Estimates from a network trained on simulations for known or invented materials

With ML-r2SCAN, we obtain for Al6Gd5LaO18 (#2) a hole mass of 3.16 mₑ. Calculations on Y3TiO6 (Cmmm) with ML-r2SCAN+U yield a hole mass of 15.3 mₑ. With ML-r2SCAN+U, we obtain for Fe3YO6 (#12) a hole mass of 2.85 mₑ. Calculations on Rb3Ca3Ag3Br4F8 (C2) with ML-r2SCAN+rVV10 yield a hole mass of 4.4 mₑ. With ML-r2SCAN+rVV10, we obtain for C8H22N2O7 (#4) a hole mass of 16.4 mₑ. Calculations on C4H8MgF2O8Se (P-1) with ML-r2SCAN+rVV10 yield a hole mass of 13.2 mₑ. With ML-r2SCAN+rVV10, we obtain for Tl2BiPuSe4 (P2/m) a hole mass of 1.76 mₑ. Calculations on Ni5P4O16 (#2) with ML-r2SCAN yield a hole mass of 10.1 mₑ. With ML-r2SCAN, we obtain for V2PtSrO8 (#42) a hole mass of 3.16 mₑ. Calculations on AuCrSbO6 (#4) with ML-r2SCAN+U yield a hole mass of 4.0 mₑ. Calculations on AgPbRhF6 (P42nm) with ML-r2SCAN yield a hole mass of 10.9 mₑ. With ML-r2SCAN, we obtain for LiTeO2Br (#11) a hole mass of 1.23 mₑ. Calculations on Sr2TeS (#156) with ML-r2SCAN+rVV10 yield a hole mass of 0.82 mₑ. With ML-r2SCAN+U, we obtain for Ba3VB3O9 (#148) a hole mass of 19.1 mₑ. With ML-r2SCAN+rVV10, averaged at 300 K, we obtain for SrBe2S3 (Fdd2) an average effective mass of holes of 1.04 mₑ. With ML-r2SCAN, we obtain for Al2Au2SrBa2O5 (#1) a hole mass of 1.02 mₑ. Calculations on CoAgS2 (#12) with ML-r2SCAN yield a hole mass of 1.20 mₑ. With ML-r2SCAN+rVV10, we obtain for YH2Cl (#166) a hole mass of 0.295 mₑ. Calculations on BiSbCl6 (#1) with ML-r2SCAN+rVV10 yield a hole mass of 2.27 mₑ. Calculations on Sn5AlRaO2N7 (#1) with ML-r2SCAN yield a hole mass of 2.43 mₑ. Calculations on N2K8Ge7O15 (#15) with ML-r2SCAN yield a hole mass of 19.2 mₑ. Calculations on Fe2CdSe2S2 (#2) with ML-r2SCAN yield a hole mass of 1.51 mₑ. With ML-r2SCAN+rVV10, we obtain for C15H17N3O (#2) a hole mass of 8.9 mₑ. With ML-r2SCAN, we obtain for CsTlCrO4 (P21/m) a hole mass of 2.96 mₑ. With ML-r2SCAN+rVV10, we obtain for In4LaKI8 (#82) a hole mass of 1.20 mₑ. Calculations on Pb2Tl2Si2O7 (#164) with ML-r2SCAN yield a hole mass of 2.33 mₑ. Calculations on NpNaCsTe3 (#63) with ML-r2SCAN+rVV10 yield a hole mass of 1.98 mₑ. Calculations on Li3Tl4Ag9S8 (Pnma) with ML-r2SCAN yield a hole mass of 1.13 mₑ. Calculations on LaLiS2 (#14) with ML-r2SCAN+rVV10 yield a hole mass of 0.81 mₑ. With ML-r2SCAN+rVV10, we obtain for CePbK2S4 (#10) a hole mass of 1.04 mₑ. With ML-r2SCAN, we obtain for WMgSr2O6 (#12) a hole mass of 2.22 mₑ. Calculations on CuRaNaF6 (#149) with ML-r2SCAN yield a hole mass of 21.5 mₑ.